Estimates, from a fitted model

For each compound: ML-estimated fundamental gap [electron-volts]; ML-estimated energy of formation [eV per atom]
Rb3PSe3: 2.69 -1.08
SrLi2SnSe4: 2.25 -1.28
MnOs1.97Ru0.03O6: 0.62 -1.36
Rb2Nd3.6La0.4Al4S9 (C2/m): 2.11 -1.73
GaAgSnS4 (Fdd2): 2.36 -0.59
ZnSe0.82Te0.18 (P6_3mc): 2.34 -0.82
Tl4Hf3Se14: 1.11 -0.77
Si7H7BrO2: 2.65 -0.43